Estimated by a model fitted to DFT

film of LiTl(111) [Pm-3m] on Pt(100) [Fm-3m] / ML-estimated r2SCAN+rVV10 / work of interfacial separation 3.5 J/m2
film of YbHg(111) [Pm-3m] on AlN(10-10) [P6_3mc] / ML-estimated r2SCAN+rVV10 (remark: this method failed a lab check: work of separation) / work of interfacial separation 1.9 J/m2